Estimated by a model fitted to DFT

We ran ML-estimated r²SCAN+rVV10 on cubic Ni3Ge(111)/body-centered cubic Nb(110) and found that its interface separation energy is 4.35 J m-2.